# Output of a DFT surrogate for known or invented materials (not calculations)

Formula; Space group; System; Functional; Antisite pair formation energy (nearby sites) [eV]
O16Ru7Tc; No. 71; Tc and Ru on each other's sites, charge: 0; ML-r2SCAN; 0.00
F6RhY; No. 148; Rh and Y on each other's sites, charge: 0; ML-r2SCAN; 1.22
FeGaGe; No. 70; Ga and Ge on each other's sites, charge: 0; ML-r2SCAN; 0.03
Co6Fe5Rh; No. 65; Co and Rh on each other's sites, charge: 0; ML-r2SCAN; -0.08
double perovskite strontium aluminum niobate; -; Al and Nb on each other's sites, charge: 0; ML-r2SCAN; 1.05
La4O12Ti3; No. 148; La and Ti on each other's sites, charge: 0; ML-r2SCAN; 3.37
calcium monocarbide (CaC); No. 12; C and Ca on each other's sites, charge: 0; ML-r2SCAN; 5.74
Ba3S4SnTe; No. 63; Sn and S on each other's sites, charge: 0; ML-r2SCAN+rVV10; 4.13
Bi2OSe2; No. 129; O and Se on each other's sites, charge: 0; ML-r2SCAN+rVV10; 2.26
OPtTi2; No. 65; Ti and Pt on each other's sites, charge: 0; ML-r2SCAN; 2.57
Ti4Ge3Sb5; P-42m; Ti and Ge on each other's sites, charge: 0; ML-r2SCAN; 1.96
Nd2Y13; No. 2; Nd and Y on each other's sites, charge: 0; ML-r2SCAN; -0.13
CaO6Sr3Ti; No. 167; Ca and Sr on each other's sites, charge: 0; ML-r2SCAN; 0.58
O4SiSn; No. 82; Sn and Si on each other's sites, charge: 0; ML-r2SCAN; 2.29
LaO8SeY2; No. 152; La and Y on each other's sites, charge: 0; ML-r2SCAN; 0.02
GaNiP; No. 129; Ni and Ga on each other's sites, charge: 0; ML-r2SCAN; 1.67
AuCu4Mn; No. 216; Au and Cu on each other's sites, charge: 0; ML-r2SCAN; 0.31
Fe13Co3; P-3m1; Fe and Co on each other's sites, charge: 0; ML-r2SCAN; 0.04
Pt5Ti3; No. 72; Pt and Ti on each other's sites, charge: 0; ML-r2SCAN; 1.49
C3CoV6; No. 146; C and Co on each other's sites, charge: 0; ML-r2SCAN; 3.92
Au8PdY2; No. 71; Pd and Au on each other's sites, charge: 0; ML-r2SCAN; 0.09
Zr3Hf2C5; R-3m; Hf and Zr on each other's sites, charge: 0; ML-r2SCAN; 0.13
Sb2ZnZr5; No. 62; Zn and Zr on each other's sites, charge: 0; ML-r2SCAN+rVV10; 2.15
AlBa2O11Si7; No. 6; O and Ba on each other's sites, charge: 0; ML-r2SCAN; 6.99